{"formula": "monoclinic K4ZnAs2S8", "sg": "P2/c, monoclinic", "xc": "ML-hybrid DFT (HSE06)", "estimated E_gap [eV]": 3.06}
{"formula": "triclinic Ba24FeMo7O48", "sg": "P1, triclinic", "xc": "ML-hybrid DFT (HSE06)", "estimated E_gap [eV]": 1.83}
{"formula": "tetragonal LiCu6ScO8", "sg": "P4/mmm, tetragonal", "xc": "ML-hybrid DFT (HSE06)", "estimated E_gap [eV]": 2.12}
{"formula": "triclinic W3O8(MoO4)", "sg": "P1, triclinic", "xc": "ML-HSE06+D3", "estimated E_gap [eV]": 2.82}
{"formula": "orthorhombic B18H12ClPd2N4O2", "sg": "Ama2, orthorhombic", "xc": "ML-hybrid DFT (HSE06)", "estimated E_gap [eV]": 1.89}
{"formula": "monoclinic Na2InAlSn4", "sg": "P2_1, monoclinic", "xc": "ML-hybrid DFT (HSE06)", "estimated E_gap [eV]": 0.69}
{"formula": "cubic HReO4", "sg": "F-43m, cubic", "xc": "ML-PBE0", "estimated E_gap [eV]": 6.85}
{"formula": "monoclinic C6H12N2S4", "sg": "C2/m, monoclinic", "xc": "ML-hybrid DFT (HSE06)", "estimated E_gap [eV]": 3.54}